Estimates, from a fitted model

Columns: ML-estimated lattice constant a [ångströms]; ML-estimated shear modulus G [GPa]; ML-estimated room-temperature thermal conductivity [W/(m K)]; ML-estimated bulk modulus [GPa]; ML-estimated highest phonon frequency [cm⁻¹]
FeLiMgF6 (P321, trigonal) | 5.373 38.3 3.91 61 629
MoNbKO6 (Fd-3m, cubic) | 9.54 33.9 1.94 69 1023
MgCr0.73Rh1.27O4 (Fd-3m) | 8.03 68 7.5 181 661
Ba2LaVO6 (Fm-3m) | 8.53 34.4 1.72 87 842
Tl2Tb5 (R-3m, rhombohedral) | 5.781 24.5 4.11 54 135
MnRbI3 (P63/mmc, hexagonal) | 7.99 6.2 0.60 13.7 181
Ti3Tm2Si4 (P41212, tetragonal) | 7.00 78 9.1 118 434
Pb6Ho2Ti4O17 (P63/mmc) | 4.245 44.7 1.16 83 798
Zr0.73Nb0.27Ni2Ga (Fm-3m, cubic) | 6.80 58 7.2 156 261
YSc3Sb3 (I-43d, cubic) | 9.03 41.3 2.76 77 259
NbP0.2375As0.7125 (I41md, tetragonal) | 3.543 98 10.2 187 353
Ni45Co5Mn10.2In39.8 (Fm-3m, cubic) | 8.07 45.2 20.6 121 263
Ag7Cr15Al2BaO30 (R32, rhombohedral) | 7.43 60 3.21 173 714
Hf12Nd (I4/mmm, tetragonal) | 7.75 48.2 15.0 96 153
In3Eu (Pm-3m, cubic) | 4.619 25.0 26.3 48.0 147
NbCu2Pd (Fm-3m) | 4.885 64 30.4 177 241
SiV2 (Fd-3m, cubic) | 7.51 102 13.0 184 463
Li2BPb (F-43m, cubic) | 5.522 27.4 21.0 49.3 728
Ca2C2N3 (P63/mmc, hexagonal) | 4.540 21.7 9.3 63 2110
Hg3Y5 (P63/mcm, hexagonal) | 8.36 28.0 6.9 61 146
InIF6 (Fm-3m, cubic) | 9.72 11.0 1.19 17.4 634
YbPSn (P63mc, hexagonal) | 4.119 34.0 13.5 64 286
CeCu2SiGe (I4/mmm) | 4.146 62 14.2 105 370
BaCo1.4Fe0.6Ge2 (I4/mmm, tetragonal) | 4.184 37.7 4.36 65 294